Task: estimate the ML-r2SCAN result for Mn at infinite dilution in Re (rhenium) (P6$_3$/mmc).
Answer: solution enthalpy referenced to the pure solute element 0.2 eV